crystal, symmetry, functional, remark, highest-frequency Γ mode without LO–TO splitting [1/cm]
SiAl3, "Pnma, No. 62", ML-r2SCAN, without LO-TO splitting, 407